- Ta2Rh2Pd [Fmmm, #69]: ML-r2SCAN meta-GGA absorption of a small sphere in water (400 to 700 nm) 10.3 μm²/μm³